ML-r²SCAN+rVV10 gives Zr₂PTe₂ in bilayer form (remark: this method failed a lab check) a work of separation of 0.361 J m-2.